ML-r²SCAN gives Ca2Ag2As3 (space group C2/m, no. 12) an elastic modulus c12 of 40 GPa.